single-layer GaS on an Ag(110) electrode was studied in ML-r2SCAN+rVV10, where its unrelaxed W_sep equals 0.50 J m-2.